Surrogate-model predictions

Q: What does estimated HSE06 give for carbon-vacancy-assisted migration of carbon-site rhenium in cubic SiC (F$\bar{4}$3m) (3C, charge state -2)?
A: The migration barrier is 4.28 eV.

Q: What does ML-r²SCAN give for iron hopping between interstitial positions in tetragonal ZrO$_{2}$ (P4$_{2}$/nmc) (tetragonal, charge state +4)?
A: The migration barrier is 2.26 eV.